# Output of a DFT surrogate for known or invented materials (not calculations)

Calculations on a film of Bi4Ge3O12 (100) [I-43d] on Bi2Se3 (0001) [R-3m] with ML-r2SCAN+rVV10 with HSE06 band edges yield a conduction band offset (Bi4Ge3O12 relative to Bi2Se3) of 2.4 eV.